BeO₁₂Si₅Zn (P-43m, No. 215) by ML-r2SCAN → incompressibility 102 GPa